Estimates for ideal, clean interfaces

| compound | functional | remark | work of separation W_sep [J m-2] |
|---|---|---|---|
| Sc2C(0001)/hexagonal BN(0001) interface | estimated r2SCAN+rVV10 | this method failed a lab check: work of separation | 0.69 |
| YGe(010)/Sc2Se3(001) interface | estimated r2SCAN+rVV10 | this method failed a lab check: work of separation | 1.23 |
| ScPt(111)/RuB2(100) interface | estimated r2SCAN+rVV10 | - | 3.68 |
| MoC(11-20)/AlP(111)A interface | estimated r2SCAN+rVV10 | this method failed a lab check: work of separation | 2.22 |
| KInTe2(100)/Sr4As2O(101) interface | estimated r2SCAN+rVV10 | - | 0.55 |
| P63/mmc Mg(0001) on Fddd TiGe2(001) | estimated r2SCAN+rVV10 | - | 1.57 |
| cubic HfO2(110)/cubic ZrO2(110) interface | estimated r2SCAN+rVV10 | - | 3.7 |
| CuAl2(101)/MoP2(010) interface | estimated r2SCAN+rVV10 | - | 1.76 |
| Cu(100)/CaTe(100) interface | estimated r2SCAN+rVV10 | this method failed a lab check: work of separation | 1.06 |
| SrZnF4(101)/LaNbO4(110) interface | estimated r2SCAN+rVV10 | - | 1.6 |
| P3m1 CuScS2(11-20) on P63cm YInO3(10-10) | estimated r2SCAN+rVV10 | - | 1.82 |
| Rh2P(110)/Cu3TaSe4(110) interface | estimated r2SCAN+rVV10 | this method failed a lab check: work of separation | 1.22 |
| Fd-3m LuRh2(111) on Fm-3m KF(100) | estimated r2SCAN+rVV10 | this method failed a lab check: work of separation | 0.97 |
| NbPd3(001)/TaB2(0001) interface | estimated r2SCAN+rVV10 | - | 5.44 |
| Bi(01-12)/NaHF2(11-20) interface | estimated r2SCAN+rVV10 | this method failed a lab check: work of separation | 0.2 |
| NbB(111)/CuBSe2(110) interface | estimated r2SCAN+rVV10 | this method failed a lab check: work of separation | 2.06 |
| Fe2B(101)/PtSb(10-10) interface | estimated r2SCAN+rVV10 | - | 2.13 |
| WTe2(001)/Lu(10-11) interface | estimated r2SCAN+rVV10 | - | 1.96 |
| Na(100)/InBi(001) interface | estimated r2SCAN+rVV10 | - | 0.89 |
| LaBi(100)/Rb2PtCl6(100) interface | estimated r2SCAN+rVV10 | this method failed a lab check: work of separation | 0.35 |
| HfRu(110)/BaGeF6(11-20) interface | estimated r2SCAN+rVV10 | this method failed a lab check: work of separation | 0.81 |
| YbPd(111)/ilmenite-type CaSnO3(0001) interface | estimated r2SCAN+rVV10 | this method failed a lab check: work of separation | 1.49 |
| SrSn(010)/Na2HgO2(001) interface | estimated r2SCAN+rVV10 | this method failed a lab check: work of separation | 0.7 |
| I-4 Ni3P(100) on Fm-3m SnF3(100) | estimated r2SCAN+rVV10 | this method failed a lab check: work of separation | 0.8 |
| Ni(111)/Nd2O3(0001) interface | estimated r2SCAN+rVV10 | this method failed a lab check: work of separation | 1.51 |
| Hf(10-10)/MnF2(110) interface | estimated r2SCAN+rVV10 | this method failed a lab check: work of separation | 2.67 |
| VN(100)/ZrSiS(001) interface | estimated r2SCAN+rVV10 | - | 0.71 |
| K2S(111)/tetragonal GeO2(101) interface | estimated r2SCAN+rVV10 | - | 0.5 |
| AlNbO4(001)/Sr2TiO4(001) interface | estimated r2SCAN+rVV10 | - | 0.99 |
| tetragonal YSi2(001)/LaOCl(001) interface | estimated r2SCAN+rVV10 | this method failed a lab check: work of separation | 0.65 |
| Ag(111)/YNbO4(22-1) interface | estimated r2SCAN+rVV10 | this method failed a lab check: work of separation | 0.7 |
| Ti5Se4(110)/ZrTe2(0001) interface | estimated r2SCAN+rVV10 | - | 0.52 |